Machine-learning estimates, not calculations

According to surrogate r2SCAN+rVV10, a cubic AuZn(100)/cubic ZnGa2O4(100) stack (remark: this method failed a lab check: work of separation) has a work per unit area to separate the interface into two free surfaces of 1.8 J m⁻².
According to surrogate r2SCAN+rVV10, a cubic KCl(110)/rhombohedral RbLuSe2(10-14) stack has a work per unit area to separate the interface into two free surfaces of 0.3 J m⁻².
According to surrogate r2SCAN+rVV10, a tetragonal CdAs2(110)/tetragonal SnO2(100) stack has a work per unit area to separate the interface into two free surfaces of 0.8 J m⁻².
According to surrogate r2SCAN+rVV10, a trigonal CaSb2O6(10-12)/tetragonal Zr3GeO8(001) stack has a work per unit area to separate the interface into two free surfaces of 1.6 J m⁻².
According to surrogate r2SCAN+rVV10, R-3m RbLuO2(10-14) on I-42d SiO2(100) has a work per unit area to separate the interface into two free surfaces of 2.6 J m⁻².
According to surrogate r2SCAN+rVV10, P6/mmm SrAg5(0001) on Cmcm CsCuO(110) (remark: this method failed a lab check: work of separation) has a work per unit area to separate the interface into two free surfaces of 0.4 J m⁻².
According to surrogate r2SCAN+rVV10, a TaN(10-10) (P-62m)/cubic NiO(100) stack (remark: this method failed a lab check: work of separation) has a work per unit area to separate the interface into two free surfaces of 1.7 J m⁻².
According to surrogate r2SCAN+rVV10, a hexagonal Be(10-11)/hexagonal NiSb(0001) stack has a work per unit area to separate the interface into two free surfaces of 3.6 J m⁻².
At the surrogate r2SCAN+rVV10 level, a rhombohedral Sb(01-15)/cubic Na(110) stack shows a work per unit area to separate the interface into two free surfaces of 1 J m⁻².
At the surrogate r2SCAN+rVV10 level, a tetragonal Pt3Ge(101)/orthorhombic LaGaO3(110) stack (remark: this method failed a lab check: work of separation) shows a work per unit area to separate the interface into two free surfaces of 1.2 J m⁻².
According to surrogate r2SCAN+rVV10, a cubic HfMo2(100)/cubic Fe4N(100) stack has a work per unit area to separate the interface into two free surfaces of 5 J m⁻².
At the surrogate r2SCAN+rVV10 level, a rhombohedral Ni3S2(10-11)/cubic TiRu(100) stack shows a work per unit area to separate the interface into two free surfaces of 3.7 J m⁻².